Compound, Space group, System, Method, Remark, Result
Sn3Hf5B, P63/mcm, (21-30) face, ML-DFT-PBEsol, -, work function 4.4 eV
a-SiPOx (Si:P = 96:4), -, -, ML-DFT (r2SCAN), a learned potential made the glass, static dielectric constant 3.8